Q: What does ML-DFT (r2SCAN) give for WTaLi2 (F-43m, cubic)?
A: The lowest plasmon is 14.3 eV.

Task: estimate the ML-DFT (r2SCAN) result for Ir2NbAlLa (I-4m2, tetragonal).
Answer: absorption of a small sphere in water (700 to 1350 nm) 5.99 μm²/μm³

Task: estimate the ML-DFT (r2SCAN) result for ZnCu2SiTe2S2 (P1, triclinic) (for T = 300 K).
Answer: lattice thermal conductivity (c) 5.8 W/(m K)

Task: estimate the ML-r²SCAN shifted to the HSE06 gap result for Tc3HfO8 (I-42m, tetragonal).
Answer: refractive index at 589 nm 3.04